Surrogate-model predictions

estimated DFT-HSE06 run on ZnO, migration of the Mn interstitial, singly positive finished: migration barrier = 0.77 eV
ML-predicted DFT-HSE06 run on Ge, P-Na pair (P_Ge–Na_i) finished: complex binding energy for P_Ge (q = +1) + Na_i (q = +1) + 2 e⁻ → (P_Ge-Na_i) (q = 0) (positive means attraction) = 0.09 eV
surrogate DFT-HSE06 run on sapphire (Al2O3), Se-vacancy pair (Se_O–V_Al) (remark: shallow levels aren't counted) finished: charge-state transition level (+3/+2) referenced to the VBM = 1.18 eV
estimated DFT-HSE06 run on GaP, Fe-Ti pair (Fe_Ga–Ti_Ga) finished: complex binding energy for Fe_Ga (q = -1) + Ti_Ga (q = +1) → (Fe_Ga-Ti_Ga) (q = 0) (positive means attraction) = 0.48 eV
surrogate DFT-HSE06 run on GaN, Cu-Li pair (Cu_i–Li_i) finished: complex binding energy for Cu_i (q = +2) + Li_i (q = +1) → (Cu_i-Li_i) (q = +3) (positive means attraction) = -0.74 eV
ML-estimated DFT-HSE06 run on GaAs, P-Li pair (P_Ga–Li_i) finished: complex binding energy for p-type limit, E_F = E_v (positive means attraction) = -0.71 eV
ML-DFT-HSE06 run on cubic diamond (C), In-N pair (In_C–N_C) finished: complex binding energy for E_F = E_v + E_g/2 (positive means attraction) = 3.36 eV
ML-DFT-HSE06 run on CdTe, Ca-W pair (Ca_Cd–W_Cd) finished: complex binding energy for Ca_Cd (q = 0) + W_Cd (q = 0) → (Ca_Cd-W_Cd) (q = 0) (positive means attraction) = 0.09 eV
ML-predicted DFT-r2SCAN run on ZnTe [F-43m], Mn migration by the interstitial mechanism, zinc-blende, charge +1 finished: migration barrier = 0.45 eV
ML-predicted DFT-r2SCAN run on rocksalt TiC [Fm-3m], vacancy-assisted diffusion of substitutional Pt on Ti sites finished: migration barrier = 5.09 eV
surrogate DFT-HSE06 run on 4H-SiC, O-S pair (O_C–S_Si) (remark: shallow levels aren't counted) finished: charge-state transition level (+1/0) referenced to the VBM = 2.38 eV
ML-estimated DFT-HSE06 run on quartz-type GeO2, Hf-Mn pair (Hf_Ge–Mn_Ge) finished: complex binding energy for E_F = E_v + E_g/2 (positive means attraction) = 0.22 eV
ML-predicted DFT-HSE06 run on h-BN [P63/mmc], C-Na pair (C_N–Na_B) (remark: shallow levels aren't counted) finished: charge-state transition level (+2/+1) under the CBM = 4.56 eV
estimated DFT-HSE06 run on monoclinic HfO2 [P21/c], Y on Hf's site next to interstitial Mn (remark: shallow levels aren't counted) finished: charge-state transition level (+3/+2) referenced to the VBM = 1.69 eV
surrogate DFT-HSE06 run on bixbyite In2O3, La-Zn pair (La_In–Zn_In) finished: complex binding energy for La_In (q = 0) + Zn_In (q = +1) → (La_In-Zn_In) (q = +1) (positive means attraction) = 0.52 eV
ML-predicted DFT-HSE06 run on monoclinic ZrO2 [P21/c], oxygen divacancy (V_O–V_O) (remark: shallow levels aren't counted) finished: charge-state transition level (+4/+3) referenced to the VBM = 3.44 eV